Wherever a method is named below, the value is a machine-learned estimate of what it would give, not a calculation or measurement. Some random noise has been added.

For the pairing energy (isolated neutral defects minus neutral pair, positive if bound) for Na at a site normally held by Mg in the first coordination shell of Pt on the Mg sublattice in MgO (Fm-3m), the surrogate HSE06 value is 5.0 eV.
In the surrogate HSE06 description of the complex formed when a single Cl interstitial joins a single BeV defect in germanium (remark: all defects neutral), the interstitial trapping energy is 3.5 eV.
The surrogate HSE06 result for the full dissociation energy (cost of separating the cluster into a vacancy and individual dopants, all neutral) of the vacancy-dopant cluster Bi3SV in germanium is 6.8 eV.
In surrogate r2SCAN, the dopant segregation energy (positive if the dopant prefers the semiconductor interior to every interface site) associated with a single Hf interstitial at the junction of Ni2Si (Co2Si type) and Ge(111) (remark: an idealized interface) is -3.4 eV.
In the case of fluorite-type CaF2(111) covered first with 3.4 atoms/nm² of H and then with Ni(001) (remark: this method failed a lab check: a work of adhesion's change between two substrates), the relaxed separation work from surrogate r2SCAN+rVV10 is 0.6 J/m².
For the energy of segregation (dopant at the optimal interface site minus dopant in the semiconductor) for Be at a site normally held by Si located at the Si(001)/TaB2 (AlB2 type) boundary (remark: an idealized interface), the surrogate r2SCAN value is -1.0 eV.
For substitutional Al on the Si site placed at the Ni3B-on-Si(110) interface (remark: an idealized interface), the surrogate r2SCAN segregation energy (energy change on moving the dopant from inside the semiconductor to its most stable interface site) is -1.57 eV.
